Estimated by a model fitted to DFT

rutile SnO2, Br(O) diffusing via V(O) in the +3 charge state
functional: surrogate HSE06
migration energy: 2.31 eV

ZnTe, vacancy-assisted Ge on Zn sites (with V_Zn) carrying total charge 0, zinc-blende
functional: ML-predicted r2SCAN
migration barrier: 1.69 eV

BN, interstitial Pt in charge state +2, zinc-blende
functional: ML-predicted r2SCAN
energy barrier for diffusion (excluding formation): 2.68 eV

BAs, Zr_int in the 0 charge state, zinc-blende
functional: ML-HSE06
energy barrier for diffusion (excluding formation): 2.72 eV

HfSiO4, 0 state of Se_O with a neighbouring V_O, zircon-type
functional: ML-predicted r2SCAN
rate-limiting migration barrier: 4.25 eV

zinc-blende InP, vacancy-assisted I on P sites (with V_P) [-1]
functional: ML-estimated HSE06
hopping barrier for long-range diffusion: 2.64 eV

Ge (space group Fd-3m), Bi atom at an interstitial site in the -1 charge state, diamond-cubic
functional: ML-r2SCAN
migration barrier: 1.19 eV

ZrSiO4 (space group I41/amd), Fe migration by the interstitial mechanism, zircon-type, charge +1
functional: estimated r2SCAN
migration barrier: 0.44 eV